Estimated by a model fitted to DFT

surrogate HSE06 run on wurtzite GaN in P63mc, Cl_N substitution next to substitutional Fe on the Ga sublattice finished: binding energy (positive if they attract) (Cl_N(+2) + Fe_Ga(0) → Cl_N–Fe_Ga(+2)) = 0.13 eV
estimated r2SCAN run on rhombohedral LiTaO3, diffusing Pd interstitials with charge +2 finished: activation energy for migration = 1.92 eV
surrogate HSE06 run on zinc-blende GaP, complex of a single Li atom replacing Ga and Ti occupying one Ga site at nearest-neighbour separation finished: binding energy (attraction positive) for Li_Ga(-1) + Ti_Ga(+1) → Li_Ga–Ti_Ga(0) = 0.55 eV
surrogate HSE06 run on zinc-blende GaAs, nearest-neighbour configuration of Mn at a site normally held by Ga and the F_As substitutional defect finished: Fermi-level-dependent binding energy at mid-gap = 1.25 eV